# Properties predicted by machine learning for known or invented materials (not simulated directly)

ML-DFT (r2SCAN) run on glassy Al2O3-SiO2-Ta2O5 (36.1 mol% SiO2 and 16.4 mol% Ta2O5, balance Al2O3) (remark: a learned potential made the glass) finished: ΔEf = -3.0 eV atom⁻¹
ML-hybrid DFT (HSE06) run on MgGeN2 [I-42d, #122], gallium dopant on a germanium site (GaGe) (remark: further charges may be stable) finished: acceptor ionization energy (−/0) = 0.7 eV
ML-r²SCAN+rVV10 run on (H3O)HSO4 [P212121, #19] (remark: without LO-TO splitting) finished: ω_max(Γ) = 3451 1/cm
an ML model of the study of adsorption in HSE06+D4 (starting from r²SCAN's structures) run on Ca2TeSe [Pmmn, #59], (001) facet finished: carbon adsorption energy E_ads at the HSE06-D4 level = 4.8 eV
ML-DFT (r2SCAN) run on Li12Sc4Te3O6 [I41/amd] finished: E_f = -1.9 eV atom⁻¹
ML-r²SCAN+rVV10 run on MgAl2Te4 [I-4, #82] (remark: without LO-TO splitting) finished: ω_max(Γ) = 335 1/cm
ML-DFT (r2SCAN) run on Li5CSc [R3m], (11-20) surface finished: vacuum work function = 2.9 eV
ML-r²SCAN+rVV10 run on rhombohedral RbLuSe2(0001) deposited on hexagonal Ti2AlN(0001) (remark: this method failed a lab check) finished: interfacial work of separation = 0.4 J/m2
ML-RPBE run on Ti2MoN4 [C2/m, #12], (100) facet finished: Ead of N using RPBE = 1.1 eV
an ML model of a learned potential run on glassy La2O3-SiO2-TiO2 (25.4 mol% SiO2 and 25.4 mol% TiO2, balance La2O3) finished: density = 5.4 g/cc
ML-DFT (r2SCAN) run on La2MgNb3Ru4Pt6 [I4mm, #107], (100) facet finished: DFT-r2SCAN adsorption energy of atomic hydrogen = -0.9 eV
ML-DFT (r2SCAN) run on Rh [Fm-3m, #225], dilute Si impurity finished: enthalpy of solution from the pure element = -1.6 eV